* C14H12F2OCr [P1]: ML-r2SCAN+rVV10 estimated bandgap energy 3.0 eV
* Ba3Sr10LaSc2 [P4/mmm]: ML-DFT (r2SCAN) estimated bandgap energy 0.0 eV